{"formula": "Ce(SeN2)F", "sg": "R-3", "xc": "ML-DFT (r2SCAN)", "electron DOS mass mde [m₀]": 16.9}
{"formula": "LaMn3O12V4", "sg": "No. 148", "xc": "ML-r2SCAN+U", "electron DOS mass mde [m₀]": 3.9}